Estimated by a model fitted to DFT

Compound & Method & Remark & Result \\
\hline
BeO(11-20) (P6$_{3}$mc) covered by NiSi$_{2}$(111) (Fm-3m) & ML-predicted r2SCAN+rVV10 & this method failed a lab check: work of separation & work per unit area to separate the interface into two free surfaces 0.46 J m-2 \\
YCuS$_{2}$(100) (Pnma) covered by TbAs(100) (Fm-3m) & ML-predicted r2SCAN+rVV10 & this method failed a lab check: work of separation & work per unit area to separate the interface into two free surfaces 0.69 J m-2 \\
Xe(111) (Fm-3m) covered by BeS(110) (F-43m) & ML-predicted r2SCAN+rVV10 & - & work per unit area to separate the interface into two free surfaces 0.13 J m-2 \\
PrMg$_{2}$(100) (Fd-3m) covered by AuZn(100) (Pm-3m) & ML-predicted r2SCAN+rVV10 & - & work per unit area to separate the interface into two free surfaces 2.83 J m-2 \\
LuRh$_{2}$(111) (Fd-3m) covered by ScAl$_{3}$(111) (Pm-3m) & ML-predicted r2SCAN+rVV10 & - & work per unit area to separate the interface into two free surfaces 4.33 J m-2 \\
Mo(100) (Im-3m) covered by Ag$_{2}$F(10-10) (P-3m1) & ML-predicted r2SCAN+rVV10 & - & work per unit area to separate the interface into two free surfaces 3.02 J m-2 \\
MgCl$_{2}$(0001) (P-3m1) covered by DyNiSb(110) (F-43m) & ML-predicted r2SCAN+rVV10 & - & work per unit area to separate the interface into two free surfaces 0.35 J m-2 \\
Ge(110) (Fd-3m) covered by HfGe$_{2}$(021) (Cmcm) & ML-predicted r2SCAN+rVV10 & this method failed a lab check: work of separation & work per unit area to separate the interface into two free surfaces 1.46 J m-2 \\
Cu$_{3}$TaSe$_{4}$(100) (P-43m) covered by NiSb(10-10) (P6$_{3}$/mmc) & ML-predicted r2SCAN+rVV10 & this method failed a lab check: work of separation & work per unit area to separate the interface into two free surfaces 0.7 J m-2 \\
K$_{2}$O(111) (Fm-3m) covered by TiGe$_{2}$(010) (Fddd) & ML-predicted r2SCAN+rVV10 & this method failed a lab check: work of separation & work per unit area to separate the interface into two free surfaces 0.48 J m-2 \\
BaBr$_{2}$(001) (Pnma) covered by Ba$_{2}$Bi$_{2}$O$_{5}$(10-1) (P2$_{1}$/c) & ML-predicted r2SCAN+rVV10 & - & work per unit area to separate the interface into two free surfaces 0.49 J m-2 \\
Pca21 ZrO2(110) on Cmcm La3TaO7(100) & ML-predicted r2SCAN+rVV10 & - & work per unit area to separate the interface into two free surfaces 1.55 J m-2 \\
NiSb(10-10) (P6$_{3}$/mmc) covered by Ni(111) (Fm-3m) & ML-predicted r2SCAN+rVV10 & - & work per unit area to separate the interface into two free surfaces 2.35 J m-2 \\
Os(0001)/Mg-ended MgB$_{2}$(0001) (aluminium diboride structure) stack & ML-predicted r2SCAN+rVV10 & this method has passed no lab check, and failed one on pairs that react & reversible work per unit area to separate the interface into two free surfaces 3.61 J m-2 \\
P63/mmc C(0001) on Pnma BaCu2Se2(001) & ML-predicted r2SCAN+rVV10 & this method failed a lab check: work of separation & work per unit area to separate the interface into two free surfaces 0.4 J m-2 \\
Ca(111)/MoB(112) (α-MoB structure) stack & ML-predicted r2SCAN+rVV10 & this method has passed no lab check, and failed one on pairs that react & reversible work per unit area to separate the interface into two free surfaces 2.74 J m-2 \\
Ga$_{2}$AsP(100) (P-4m2) [zincblende (110)] covered by ZrB$_{2}$(10-11) (P6/mmm) & ML-predicted r2SCAN+rVV10 & this method failed a lab check: work of separation & work per unit area to separate the interface into two free surfaces 1.88 J m-2 \\
CaTiO3(010) (Pnma) on BaSnF6(10-10) (R-3) & ML-predicted r2SCAN+rVV10 & - & work per unit area to separate the interface into two free surfaces 0.99 J m-2 \\
NiSi(011) (Pnma) covered by PtTe(0001) (R-3m) & ML-predicted r2SCAN+rVV10 & - & work per unit area to separate the interface into two free surfaces 1.03 J m-2 \\
MgAl$_{2}$O$_{4}$(110) (Fd-3m) covered by Na$_{2}$PtO$_{2}$(001) (Immm) & ML-predicted r2SCAN+rVV10 & - & work per unit area to separate the interface into two free surfaces 1.32 J m-2 \\
Fd-3m LuRh2(100) on I222 Ag2BaSnSe4(001) & ML-predicted r2SCAN+rVV10 & this method failed a lab check: work of separation & work per unit area to separate the interface into two free surfaces 2.43 J m-2 \\
Ce(111)/O-ended PtCoO$_{2}$(01−11) (delafossite structure) stack & ML-predicted r2SCAN+rVV10 & this method has passed no lab check, and failed one on pairs that react & reversible work per unit area to separate the interface into two free surfaces 4.1 J m-2 \\
TiSi$_{2}$(010) (Fddd) covered by CuAu(110) (P4/mmm) & ML-predicted r2SCAN+rVV10 & - & work per unit area to separate the interface into two free surfaces 2.81 J m-2 \\
KErTe$_{2}$(10-14) (R-3m) covered by Ti$_{2}$AlN(0001) (P6$_{3}$/mmc) & ML-predicted r2SCAN+rVV10 & this method failed a lab check: work of separation & work per unit area to separate the interface into two free surfaces 1.67 J m-2 \\
TiIr$_{3}$(111) (Pm-3m) covered by HoHg(110) (Pm-3m) & ML-predicted r2SCAN+rVV10 & - & work per unit area to separate the interface into two free surfaces 3.36 J m-2 \\
PaN(100) (Fm-3m) covered by YPo(100) (Fm-3m) & ML-predicted r2SCAN+rVV10 & - & work per unit area to separate the interface into two free surfaces 1.11 J m-2 \\
Ama2 Sr2SnS4(010) on Pnma Sr3GeO(100) & ML-predicted r2SCAN+rVV10 & - & work per unit area to separate the interface into two free surfaces 1.47 J m-2 \\
TbHg(110) (Pm-3m) covered by Hf$_{2}$Si(211) (I4/mcm) & ML-predicted r2SCAN+rVV10 & - & work per unit area to separate the interface into two free surfaces 2.62 J m-2 \\
CdTe(110) (F-43m) covered by Yb(111) (Fm-3m) & ML-predicted r2SCAN+rVV10 & this method failed a lab check: work of separation & work per unit area to separate the interface into two free surfaces 1.42 J m-2 \\
IrGe$_{4}$(0001) (P3$_{1}$21) covered by W(100) (Im-3m) & ML-predicted r2SCAN+rVV10 & - & work per unit area to separate the interface into two free surfaces 4.52 J m-2 \\
P63/mmc Co(10-10) on Pnma Pt3Ge2(001) & ML-predicted r2SCAN+rVV10 & - & work per unit area to separate the interface into two free surfaces 2.77 J m-2 \\
CuAu(110) (P4/mmm) covered by MoN(10-10) (P6$_{3}$mc) & ML-predicted r2SCAN+rVV10 & - & work per unit area to separate the interface into two free surfaces 2.63 J m-2 \\